Surrogate-model predictions

C2/m TaSb2(20-1) on Cmcm ZrGe2(010) by ML-predicted r²SCAN+rVV10 → W_sep 1.91 J/m^2
I41/amd Sn(100) on I41/a BaMoO4(001) by ML-predicted r²SCAN+rVV10 (remark: this method failed a lab check: work of separation) → W_sep 0.36 J/m^2
body-centered cubic K (100)/cubic LaRh₂ (100) junction by ML-predicted r²SCAN+rVV10 → W_sep 1.12 J/m^2
body-centered cubic Na (110)/cubic BaTe (100) junction by ML-predicted r²SCAN+rVV10 (remark: this method failed a lab check: work of separation) → W_sep 0.32 J/m^2
Pnnm OsAs2(010) on P-3m1 SrMg2N2(0001) by ML-predicted r²SCAN+rVV10 → W_sep 0.91 J/m^2
tetragonal Hf₃Ge₂ (110)/orthorhombic Li₂PdO₂ (001) junction by ML-predicted r²SCAN+rVV10 (remark: this method failed a lab check: work of separation) → W_sep 1.94 J/m^2
Al (001) deposited on SiO₂ (111) (α-cristobalite type) by ML-predicted r²SCAN+rVV10 (remark: this method failed a lab check: a work of adhesion's change between two substrates) → W_sep 0.74 J/m^2
orthorhombic Hf₃AlN (001)/orthorhombic LaRhO₃ (001) junction by ML-predicted r²SCAN+rVV10 (remark: this method failed a lab check: work of separation) → W_sep 4.53 J/m^2
Imma Zn2SnO4(001) [spinel (100)] on P63mc InN(11-20) by ML-predicted r²SCAN+rVV10 → W_sep 1.93 J/m^2
hexagonal CuS (0001)/cubic V₃Ge (111) junction by ML-predicted r²SCAN+rVV10 → W_sep 4.29 J/m^2
B3 BeTe (110)/tetragonal LuVO₄ (100) junction by ML-predicted r²SCAN+rVV10 → W_sep 0.46 J/m^2
hexagonal Mo₂GaC (0001)/orthorhombic Pd₇Se₄ (010) junction by ML-predicted r²SCAN+rVV10 → W_sep 3.69 J/m^2
Fe(110) on B-ended YB2(0001) (aluminium diboride structure) by ML-predicted r²SCAN+rVV10 (remark: this method has passed no lab check, and failed one on pairs that react) → W_sep 5.71 J/m^2
δ-TaNi₃ (001)/hexagonal AuSn (0001) junction by ML-predicted r²SCAN+rVV10 → W_sep 2.99 J/m^2
hexagonal Ta₃AlC₂ (0001)/cubic YP (100) junction by ML-predicted r²SCAN+rVV10 → W_sep 2.72 J/m^2
hexagonal Ta₃AlC₂ (0001)/cubic ZrRh₃ (110) junction by ML-predicted r²SCAN+rVV10 → W_sep 5.76 J/m^2
P6322 Ni3N(0001) on F-43m InSb(111)A by ML-predicted r²SCAN+rVV10 (remark: this method failed a lab check: work of separation) → W_sep 2.52 J/m^2
Pm-3n V3Sb(110) on P213 RuSi(110) by ML-predicted r²SCAN+rVV10 (remark: this method failed a lab check: work of separation) → W_sep 5.65 J/m^2
La (111) deposited on lithiophosphate-structured Li₃PO₄ (010) by ML-predicted r²SCAN+rVV10 (remark: this method failed a lab check: a work of adhesion's change between two substrates) → W_sep 0.77 J/m^2
P63/mmc Ru(10-11) on I4/mcm Ir3Si(101) by ML-predicted r²SCAN+rVV10 → W_sep 5.4 J/m^2
rhombohedral Sb (0001)/hexagonal NbN (101̄1) junction by ML-predicted r²SCAN+rVV10 → W_sep 2.28 J/m^2
hexagonal V₂AlC (0001)/M-LiTa₃O₈ (010) junction by ML-predicted r²SCAN+rVV10 (remark: this method failed a lab check: work of separation) → W_sep 2.58 J/m^2
orthorhombic Rh₂S₃ (100)/tetragonal ThOS (001) junction by ML-predicted r²SCAN+rVV10 → W_sep 0.62 J/m^2
orthorhombic V₃B₄ (001)/tetragonal TiAlN₂ (001) [rock salt (100)] junction by ML-predicted r²SCAN+rVV10 → W_sep 6.5 J/m^2